Machine-learning estimates for real and hypothetical materials.

Crystal  Space group  Case  Theory  Remark  Result
In₀.₁₂₅Ga₀.₈₇₅As/GaAs₀.₈₇₅Sb₀.₁₂₅ interface on Al₀.₅₆₂₅Ga₀.₄₃₇₅P(001)  -  -  ML-HSE06+SOC  this method failed a lab check  hole barrier from the first layer into the second -0.18 eV
CuTe (copper telluride)  Fm-3m  (111) slab  ML-r²SCAN+rVV10  -  surface energy 0.46 J/m2
amorphous titanium aluminum oxide (Ti₀.₆₄Al₀.₃₆O₁.₈₂)  -  -  ML-r²SCAN with HSE06's shift  a learned potential made the glass; this method failed a lab check  predicted Tauc gap 4.11 eV
crystalline Tc on amorphous HfO2 with 4.5 O/nm² between them  -  -  ML-DFT-r2SCAN  a learned potential made the glass; this method failed a lab check  effective work function 4.61 eV